{"formula": "MnVPO5", "sg": "Pc", "xc": "ML-r²SCAN+U and HSE06", "refractive index": 1.82}
{"formula": "Ba2LaPSe5S2", "sg": "Imm2", "xc": "ML-HSE06", "refractive index": 2.35}